Rough figures, taken from calculations and perturbed at random

Crystal; Symmetry; System; Functional; Remark; Result
monoclinic ZnGaInO₄; #10; N–W defect pair (N_O–W_In), alloy in an ordered configuration; approximate HSE06 hybrid DFT; "N_O–W_In(+5) is lower with its parts further apart; the host may rearrange around N_O–W_In(+5); N_O–W_In(+5) may not be converged"; ε(5+/2+) − E_v 0.21 eV
monoclinic ZrO₂; -; Cl–F defect pair (Cl_O–F_O); approximate HSE06 hybrid DFT; -; ε(2+/+) − E_v 4.68 eV
sapphire (Al₂O₃); -; La–Cu defect pair (La_Al–Cuᵢ); approximate HSE06 hybrid DFT; the host may rearrange around La_Al–Cu_i(-1); E_c − ε(+/−) 1.29 eV
β-Si₃N₄; -; C–Ge defect pair (C_N–Ge_Si); approximate HSE06 hybrid DFT; -; E_c − ε(0/−) 4 eV